Estimated by a model fitted to DFT

According to estimated r²SCAN+rVV10, cubic lanthanum(110) on top of MAX-phase Ti<sub>2</sub>GaN(0001) has a work of separation (WoS) of 2.72 J m-2.
At the estimated r²SCAN+rVV10 level, cubic YIr<sub>2</sub>(111) on top of orthorhombic distrontium silicide (100) (remark: this method failed a lab check: work of separation) shows a work of separation (WoS) of 2.94 J m-2.
According to estimated r²SCAN+rVV10, R32 Ga7Te10(01-12) on P42/nmc ZrO2(100) has a work of separation (WoS) of 0.7 J m-2.
At the estimated r²SCAN+rVV10 level, L12 HfIr<sub>3</sub>(100) on top of rhombohedral bismuth(0001) shows a work of separation (WoS) of 2.72 J m-2.
At the estimated r²SCAN+rVV10 level, cubic FeNi<sub>3</sub>(110) on top of orthorhombic CsCuO(110) (remark: this method failed a lab check: work of separation) shows a work of separation (WoS) of 0.47 J m-2.
At the estimated r²SCAN+rVV10 level, orthorhombic CaTi<sub>2</sub>O<sub>4</sub>(001) on top of cubic FeNi<sub>3</sub>(100) shows a work of separation (WoS) of 2.64 J m-2.
According to estimated r²SCAN+rVV10, hexagonal Ti<sub>3</sub>Se<sub>4</sub>(10-10) on top of trirutile magnesium bismuthate (110) (remark: this method failed a lab check: work of separation) has a work of separation (WoS) of 4.33 J m-2.
According to estimated r²SCAN+rVV10, hexagonal tungsten mononitride (0001) on top of cubic hafnium oxide (111) (remark: this method failed a lab check: work of separation) has a work of separation (WoS) of 2.38 J m-2.
At the estimated r²SCAN+rVV10 level, orthorhombic ruthenium diarsenide (001) on top of cubic gallium phosphide (110) shows a work of separation (WoS) of 1.73 J m-2.
According to estimated r²SCAN+rVV10, Pm-3m SrTl(111) on Pm-3n V3Ge(111) has a work of separation (WoS) of 2.14 J m-2.
At the estimated r²SCAN+rVV10 level, Fm-3m Ag(110) on C2/m TiO(20-1) shows a work of separation (WoS) of 1.84 J m-2.
According to estimated r²SCAN+rVV10, bcc cesium(100) on top of rock-salt gadolinium antimonide (100) has a work of separation (WoS) of 0.81 J m-2.